Estimates from a network trained on simulations for materials that may not exist (not first-principles results):

ML-DFT (r2SCAN) predicts that hexagonal intermetallic RuAu2Zn3 [P6_3/mmc, hexagonal] has a resistivity–mean free path product along the best axis of 12 ×10⁻¹⁶ Ω m².